Predictions of a model fitted to DFT for known or invented materials (not first-principles results):

[ML-r2SCAN] YPtAu₂ (I4/mmm, #139): predicted energy band gap = 0.00 eV
[ML-r²SCAN+U+rVV10] (201)-oriented NH₄CrF₄ surface (P4₂/mbc, #135): γ_surf = 0.64 J/m²
[ML-r2SCAN] Cs3Ag3Ta2S8 (C2), (20-1) surface: γ_surf = 0.15 J/m²
[ML-r2SCAN] Mo with O in solid solution (600 K): free energy of grain boundary segregation = -2.68 eV
[ML-r2SCAN] AlMo on amorphous HfO2 with 4.5 O/nm² between them (remark: a learned potential made the glass; this method failed a lab check): effective work function = 3.88 eV
[ML-r2SCAN] (112̄0)-oriented terbium indate surface (R3c, #161): γ_surf = 1.44 J/m²
[ML-r2SCAN] BaZnSn₃ (I4mm, #107): predicted energy band gap = 0.00 eV
[ML-r²SCAN+U+rVV10] VPO₄·H₂O (C2/c, #15): modulus of elasticity in shear = 48.9 GPa
[ML-r²SCAN+rVV10] amorphous Ga-Te-Ge (45 at.% Te and 6 at.% Ge, balance Ga) (remark: a learned potential made the glass): gravimetric density = 5.41 g/cm3
[ML-r2SCAN] a-ZrO₂ with a largely disordered Al₃Co overlayer (remark: a learned potential made the glass; this method failed a lab check): effective work function = 3.61 eV
[ML-HSE06+SOC] junction between GaAs and Zn₀.₈₁₂₅Mg₀.₁₈₇₅S₀.₇₅Te₀.₂₅, strained to GaAs (001) (remark: this method failed a lab check): VBO (GaAs relative to Zn₀.₈₁₂₅Mg₀.₁₈₇₅S₀.₇₅Te₀.₂₅) = 0.81 eV
[ML-r²SCAN+rVV10] (102̄)-oriented YGeF₇ surface (P2₁/c, #14): ionization energy = 9.89 eV
[ML-r2SCAN] amorphous silicon tantalum aluminum oxide (Ta/(Si+Ta+Al) = 0.22, Al/(Si+Ta+Al) = 0.19) (remark: a learned potential made the glass): predicted band gap including tail states = 3.80 eV
[ML-r²SCAN+rVV10] monolayer GaS on ZrSiTe: work of separation without relaxation = 0.24 J/m²
[ML-r2SCAN] (0001)-oriented Sn₂C surface (P3m1, #156): γ_surf = 0.18 J/m²
[ML-r2SCAN] potassium indium pyrophosphate (P2₁/c, #14): formation energy = -2.40 eV atom⁻¹
[ML-r²SCAN+rVV10 with HSE06 band edges] Ir(111) on LiYF4(112) (scheelite structure): Schottky barrier height for electrons = 4.90 eV
[ML-r2SCAN] Li₁₃Ho₂Mg₇AlP₁₂ (P2₁, #4) (remark: without LO-TO splitting): highest optical phonon frequency at Γ = 468 cm⁻¹
[ML-HSE06+SOC] junction between AlAsP (P fraction 0.625) and AlAsP (P fraction 0.3125), strained to GaAs (001) (remark: this method failed a lab check): VBO (AlAs₀.₃₇₅P₀.₆₂₅ relative to AlAs₀.₆₈₇₅P₀.₃₁₂₅) = -0.10 eV
[ML-r2SCAN] HfZr₄As₆ (C2/m, #12), neutral arsenic vacancy (V_As), in the arsenic-rich limit: ΔEf = 3.12 eV
[ML-HSE06] SrAg₂SiSe₄ (I222, #23): high-frequency dielectric constant = 6.40
[ML-HSE06+SOC] In0.1875Al0.8125N/In0.1875Al0.25Ga0.5625N on Al0.1875Ga0.8125N(0001) (remark: this method failed a lab check): VBO (In₀.₁₈₇₅Al₀.₈₁₂₅N relative to In₀.₁₈₇₅Al₀.₂₅Ga₀.₅₆₂₅N) = -0.35 eV
[ML-r2SCAN] amorphous gallium aluminum silicon oxide (Ga₀.₇₆Al₀.₁₃Si₀.₁₁O₁.₅₅₅) (remark: a learned potential made the glass): dielectric constant κ (static) = 9.9
[ML-r²SCAN+rVV10 with HSE06 band edges] Pd₃Te₂(010)/Na₃OCl(110) (remark: this method failed a lab check): Schottky barrier height for electrons = 1.95 eV
[ML-r2SCAN] LaCo₅B₂ (P4/m, #83): formation energy = -0.15 eV atom⁻¹
[ML-r2SCAN] a-ZrO₂ with a crystalline HfAlC₂ overlayer (remark: a learned potential made the glass; this method failed a lab check): effective work function = 3.71 eV
[ML-r²SCAN+rVV10] amorphous Si40Sc39Ca21 oxynitride with 34% N (remark: a learned potential made the glass): energy of formation ΔEf = -2.72 eV atom⁻¹
[ML-HSE06+SOC] junction between In₀.₆₈₇₅Al₀.₃₁₂₅As₀.₉₃₇₅P₀.₀₆₂₅ and InP, strained to In₀.₃₇₅Ga₀.₆₂₅As (001) (remark: this method failed a lab check): VBO (In₀.₆₈₇₅Al₀.₃₁₂₅As₀.₉₃₇₅P₀.₀₆₂₅ relative to InP) = 0.34 eV
[ML-r2SCAN] BaCdO₂ (P3₁21, #152): bulk elastic modulus = 75 GPa
[ML-r²SCAN+U] Sm₂CoAlO₆ (P2₁/c, #14) (remark: 4f levels left out): predicted energy band gap = 2.77 eV
[ML-r2SCAN] CaPr5C2Cl9 (Cm): formation energy = -2.17 eV atom⁻¹
[ML-r²SCAN with HSE06's shift] amorphous tantalum zirconium lanthanum oxide (Zr/(Ta+Zr+La) = 0.27, La/(Ta+Zr+La) = 0.18) (remark: a learned potential made the glass; this method failed a lab check): predicted Tauc bandgap Eg = 4.86 eV